Read every value below as a machine-learned estimate of what the stated method would give, not as a calculation or measurement. Some random noise has been added.

Checked the surrogate HSE06 pair dissociation energy (energy needed to split the neutral pair into isolated neutral defects) for the Mn_i defect and substitutional H on the C site on neighbouring sites in SiC (P63mc) and got about 4.70 eV.
We consider Cr substituting for W and Sc substituting for W in adjacent positions in the WS2 (P63/mmc) lattice, for which the surrogate HSE06 pairing energy (isolated neutral defects minus neutral pair, positive if bound) is about 0.9 eV.
This section concerns the Cl-on-N substitution and an interstitial Pt atom on neighbouring sites in cubic BN, whose neutral-state binding energy in surrogate HSE06 is about 2.1 eV.
Note that the surrogate HSE06 neutral-pair binding energy for substitutional Te on the F site directly beside substitutional Sn on the Ca site in fluorite CaF2 is about 6.45 eV.
If surrogate HSE06 is used for P at a site normally held by Ga and Al occupying one Ga site in adjacent positions in the GaSb (F-43m) lattice, the resulting neutral-pair binding energy is about 0.5 eV.
